{"compound": "amorphous AlZnOxNy (Al:Zn = 87:13, O:N = 87:13)", "method": "ML-r²SCAN with HSE06's shift", "remark": "a learned potential made the glass; this method failed a lab check", "predicted Tauc gap [eV]": 4.4}
{"compound": "amorphous Zr₀.₈₂La₀.₁₈O₁.₉₁", "method": "ML-r²SCAN with HSE06's shift", "remark": "a learned potential made the glass; this method failed a lab check", "predicted Tauc gap [eV]": 5.2}
{"compound": "amorphous Ag₂₁As₁₅Se₆₄", "method": "ML-r²SCAN with HSE06's shift", "remark": "a learned potential made the glass; this method failed a lab check", "predicted Tauc gap [eV]": 0.9}
{"compound": "non-crystalline Hf–Al–Zr–O (15.3 at.% Hf, 13.9 at.% Al, 6.4 at.% Zr and 64.3 at.% O)", "method": "ML-r²SCAN with HSE06's shift", "remark": "a learned potential made the glass; this method failed a lab check", "predicted Tauc gap [eV]": 5.5}
{"compound": "amorphous Te87K13 oxide", "method": "ML-r²SCAN with HSE06's shift", "remark": "a learned potential made the glass; this method failed a lab check", "predicted Tauc gap [eV]": 3.5}
{"compound": "amorphous Hf72Ti16Sr12 oxide", "method": "ML-r²SCAN with HSE06's shift", "remark": "a learned potential made the glass; this method failed a lab check", "predicted Tauc gap [eV]": 4.4}
{"compound": "amorphous Ag₂₀Ge₂₈S₅₂", "method": "ML-r²SCAN with HSE06's shift", "remark": "a learned potential made the glass; this method failed a lab check", "predicted Tauc gap [eV]": 1.5}
{"compound": "amorphous Ge44Sb10S17Se29", "method": "ML-r²SCAN with HSE06's shift", "remark": "a learned potential made the glass; this method failed a lab check", "predicted Tauc gap [eV]": 0.7}
{"compound": "amorphous Ge38Se50Ta12", "method": "ML-r²SCAN with HSE06's shift", "remark": "a learned potential made the glass; this method failed a lab check", "predicted Tauc gap [eV]": 1.2}
{"compound": "amorphous Sb9Te71S20", "method": "ML-r²SCAN with HSE06's shift", "remark": "a learned potential made the glass; this method failed a lab check", "predicted Tauc gap [eV]": 0.6}
{"compound": "amorphous As₁₂Ge₃₄Sb₁₆Se₃₈", "method": "ML-r²SCAN with HSE06's shift", "remark": "a learned potential made the glass; this method failed a lab check", "predicted Tauc gap [eV]": 0.7}
{"compound": "amorphous Si58Al15B14Sr13 oxynitride with 12% N", "method": "ML-r²SCAN with HSE06's shift", "remark": "a learned potential made the glass; this method failed a lab check", "predicted Tauc gap [eV]": 6.1}
{"compound": "amorphous As21Ge16Ga28Se35", "method": "ML-r²SCAN with HSE06's shift", "remark": "a learned potential made the glass; this method failed a lab check", "predicted Tauc gap [eV]": 1.1}
{"compound": "amorphous HfAlOxNy (Hf:Al = 56:44, O:N = 58:42)", "method": "ML-r²SCAN with HSE06's shift", "remark": "a learned potential made the glass; this method failed a lab check", "predicted Tauc gap [eV]": 3.7}
{"compound": "amorphous TaTiOxNy (Ta:Ti = 93:7, O:N = 42:58)", "method": "ML-r²SCAN with HSE06's shift", "remark": "a learned potential made the glass; this method failed a lab check", "predicted Tauc gap [eV]": 3.1}
{"compound": "amorphous As₀.₇Se₀.₂Te₀.₁", "method": "ML-r²SCAN with HSE06's shift", "remark": "a learned potential made the glass; this method failed a lab check", "predicted Tauc gap [eV]": 0.9}
{"compound": "amorphous B₁₅Ge₃₁Si₂₃Te₃₁", "method": "ML-r²SCAN with HSE06's shift", "remark": "a learned potential made the glass; this method failed a lab check", "predicted Tauc gap [eV]": 0.7}
{"compound": "amorphous Sc₀.₄₈Si₀.₃₂Ti₀.₂O₁.₇₆", "method": "ML-r²SCAN with HSE06's shift", "remark": "a learned potential made the glass; this method failed a lab check", "predicted Tauc gap [eV]": 4.6}
{"compound": "amorphous Si8Se64Ti28", "method": "ML-r²SCAN with HSE06's shift", "remark": "a learned potential made the glass; this method failed a lab check", "predicted Tauc gap [eV]": 1.7}
{"compound": "amorphous Y81Te19 oxide", "method": "ML-r²SCAN with HSE06's shift", "remark": "a learned potential made the glass; this method failed a lab check", "predicted Tauc gap [eV]": 4.1}
{"compound": "amorphous SiBMgOxNy (Si:B:Mg = 55:31:14, O:N = 56:44)", "method": "ML-r²SCAN with HSE06's shift", "remark": "a learned potential made the glass; this method failed a lab check", "predicted Tauc gap [eV]": 5.2}
{"compound": "amorphous Fe51P28Y21 oxide", "method": "ML-r²SCAN with HSE06's shift", "remark": "a learned potential made the glass; this method failed a lab check", "predicted Tauc gap [eV]": 4.3}
{"compound": "amorphous Al₀.₅₅Si₀.₂₈La₀.₁₁Ti₀.₀₆O₁.₆₇", "method": "ML-r²SCAN with HSE06's shift", "remark": "a learned potential made the glass; this method failed a lab check", "predicted Tauc gap [eV]": 4.8}
{"compound": "amorphous Sb19Ge15Se66", "method": "ML-r²SCAN with HSE06's shift", "remark": "a learned potential made the glass; this method failed a lab check", "predicted Tauc gap [eV]": 1.6}
{"compound": "amorphous LaSiOxNy (La:Si = 94:6, O:N = 86:14)", "method": "ML-r²SCAN with HSE06's shift", "remark": "a learned potential made the glass; this method failed a lab check", "predicted Tauc gap [eV]": 3.3}
{"compound": "amorphous Sb₃₉Se₂₃Te₃₈", "method": "ML-r²SCAN with HSE06's shift", "remark": "a learned potential made the glass; this method failed a lab check", "predicted Tauc gap [eV]": 0.8}
{"compound": "amorphous Hf63La18Y13Si6 oxide", "method": "ML-r²SCAN with HSE06's shift", "remark": "a learned potential made the glass; this method failed a lab check", "predicted Tauc gap [eV]": 5.6}
{"compound": "amorphous Nb72Ti28 oxide", "method": "ML-r²SCAN with HSE06's shift", "remark": "a learned potential made the glass; this method failed a lab check", "predicted Tauc gap [eV]": 4.1}
{"compound": "amorphous As₄₅S₃₉Te₁₆", "method": "ML-r²SCAN with HSE06's shift", "remark": "a learned potential made the glass; this method failed a lab check", "predicted Tauc gap [eV]": 1.3}
{"compound": "amorphous SiMgOxNy (Si:Mg = 81:19, O:N = 50:50)", "method": "ML-r²SCAN with HSE06's shift", "remark": "a learned potential made the glass; this method failed a lab check", "predicted Tauc gap [eV]": 5.1}
{"compound": "amorphous Ge₄₉S₁₂Sb₉Se₃₀", "method": "ML-r²SCAN with HSE06's shift", "remark": "a learned potential made the glass; this method failed a lab check", "predicted Tauc gap [eV]": 0.6}
{"compound": "amorphous Hf₀.₇₂Al₀.₁₈Zr₀.₁O₁.₉₁", "method": "ML-r²SCAN with HSE06's shift", "remark": "a learned potential made the glass; this method failed a lab check", "predicted Tauc gap [eV]": 5.4}